Rough figures, taken from calculations and perturbed at random.

With approximate r2SCAN meta-GGA, the lowest calculated energy vs. the NN pair (charge +3, separation 3.74 Å) for the Sc_{Ga}-V_{N} associate in GaN is -0.1 eV.
With approximate HSE06 hybrid DFT, the bulk-to-interface segregation energy ΔE_seg (Al0.25Ga0.75As bulk reference) for C in place of As at the interface of Al0.25Ga0.75As on GaAs(001) (1.56×10¹⁴ per cm²) is about -0.09 eV.
For the binding energy of the complex ((Mg_{Sc}-V_{O})^{+1} from Mg_{Sc}^{-1} + V_{O}^{+2}, isolated defects minus complex) of the Mg_{Sc}-V_{O} associate in cubic Sc2O3, approximate r2SCAN meta-GGA yields about 1.2 eV.
Q: What is the approximate r2SCAN meta-GGA metastable ε(0/+1) − Ev for the Mg_{Hf}-V_{O} associate in ZrHfO4 (#7, chemically ordered alloy)? A: about -0.06 eV.
The table lists the approximate r2SCAN meta-GGA shift of ΔEv and ΔEc (Ge − Si0.25Ge0.75) for C_Ge or C_Si at the Ge/Si0.25Ge0.75(001) heterointerface (1.59×10¹⁴ cm⁻²) (remark: the alloy is an ordered stand-in) as -0.02 eV.
Based on approximate HSE06 hybrid DFT, the ε(-2/0) − Ev for the C_{As}-C_{As} associate in cubic BAs is estimated at about 0.2 eV.
The approximate r2SCAN meta-GGA data give the upper bound to the energy barrier for migration in three dimensions for diffusion of O-site S via O vacancies in rutile TiO2 (+2 charge state) as 1.57 eV.
For K migration by the interstitial mechanism in YOF (R-3m, rhombohedral, charge +1), the migration barrier within the (0 0 1) plane expected from approximate r2SCAN meta-GGA is 2.3 eV.
